The following values are all machine-learning estimates of the named functional's results, rather than calculations or measurements. Some random noise has been added.

For an interface between WSi2 (MoSi2 type) and Si(001) containing the Zr interstitial (remark: an idealized interface), ML-estimated r2SCAN gives the best-site segregation energy as -2.6 eV.
Going by ML-estimated r2SCAN, the interfacial segregation energy for Mn at an interstitial site at the interface between amorphous CaO and Si(001) (remark: an idealized interface; a learned potential made the glass) should be -0.09 eV.
For Se occupying one Si site at the buried interface of NbPt2 (relaxed from COD 1523673)-covered Si(111) (remark: an idealized interface), the ML-estimated r2SCAN segregation energy per dopant atom is -1.49 eV.
The table lists the ML-estimated r2SCAN solute segregation energy (energy with the dopant at its preferred interface site less that with it in the semiconductor) for an interstitial Zr atom in the interfacial region of Ga/Si(001) (remark: an idealized interface) as about -2.1 eV.
Evaluating the segregation energy (negative when the best interface site is more stable than a site inside the semiconductor) for P on the Si sublattice at the interface that SiGe(110) forms with Cr3Si (remark: an idealized interface) with ML-estimated r2SCAN gives -1.6 eV.
For Zn substituting for Ge at the junction of Sb and Ge(001) (remark: an idealized interface), the solute segregation energy (energy with the dopant at its preferred interface site less that with it in the semiconductor) expected from ML-estimated r2SCAN is -1.5 eV.
Within ML-estimated r2SCAN, the interface segregation energy (lowest-energy interface site minus semiconductor bulk site) for an interstitial S atom at the Os/Si(001) interface (remark: an idealized interface) comes to about -1.9 eV.
For a system consisting of the Pb/Si(110) interface with the Zn-on-Si substitution (remark: an idealized interface), the ML-estimated r2SCAN segregation energy (final minus initial energy as the dopant leaves the semiconductor interior for the best interface site) is about -1.8 eV.
Method: ML-estimated r2SCAN; property: minimum segregation energy (interface minus semiconductor interior, at the most favourable site); structure: an extra Na atom between lattice sites at the interface that Ge(111) forms with TiSi2 (remark: an idealized interface); value: -1.32 eV.
ML-estimated r2SCAN interface segregation energy for an extra Pt atom between lattice sites in the interfacial region of Ni3Ge (Cu3Au type)/Si(110) (remark: an idealized interface): -1.8 eV.
ML-estimated r2SCAN puts the segregation energy (energy change on moving the dopant from inside the semiconductor to its most stable interface site) for a single Pt interstitial at the interface that Si(110) forms with ZrSi2 (remark: an idealized interface) at -2.6 eV.
What does ML-estimated r2SCAN give for the minimum segregation energy (interface minus semiconductor interior, at the most favourable site) of a substitutional Mg atom at the buried interface of Ag-covered Ge(111) (remark: an idealized interface)? about -0.80 eV.
Turning to a single Au interstitial at the plane of contact between amorphous HfO1.22N0.52 and SiGe(001) (remark: an idealized interface; a learned potential made the glass), the ML-estimated r2SCAN interfacial segregation energy amounts to -1.63 eV.
Next is the LaSn3 (relaxed from COD 5910073)/Si(001) interface with In substituting for Si (remark: an idealized interface), where ML-estimated r2SCAN puts the interfacial segregation energy (energy at the preferred interface site, taking the semiconductor interior as zero) at -1.9 eV.
The table lists the ML-estimated r2SCAN bulk-to-interface transfer energy (dopant energy at the best interface site minus that in the semiconductor) for Be on a host lattice site at an interface site in the Co (hcp)/SiGe(110) stack (remark: an idealized interface) as -1.3 eV.
Note that the ML-estimated r2SCAN energy of segregation (dopant at the optimal interface site minus dopant in the semiconductor) for Sb on the Si sublattice at the interface of Ru (hcp) on Si(111) (remark: an idealized interface) is about -0.42 eV.
